Machine-learning estimates, not calculations

1. Y2BiO2(103)/Li(110) interface: ML-r²SCAN+rVV10 work of separation 1.2 J/m²
2. P-3m1 Ti2O(01-11) on Pnnm RuAs2(010): ML-r²SCAN+rVV10 (remark: this method failed a lab check: work of separation) work of separation 2.9 J/m²